Estimated by a model fitted to DFT

monoclinic HfO2, substitutional Na on the Hf site paired with a single F interstitial at nearest-neighbour distance
functional: ML-estimated HSE06
energy gain upon Na_Hf(-3) + F_i(-1) → Na_Hf–F_i(-4): 0.03 eV

4H-SiC, complex of a Mg atom occupying a C site and an extra, interstitial O atom
functional: ML-HSE06
stabilization energy of the pair in Mg_C(0) + O_i(0) → Mg_C–O_i(0): 2.14 eV

wurtzite GaN, K_Ga substitutional defect in the first coordination shell of Si occupying one Ga site
functional: ML-estimated HSE06
binding energy (positive if they attract) (K_Ga(0) + Si_Ga(+1) → K_Ga–Si_Ga(+1)): 0.67 eV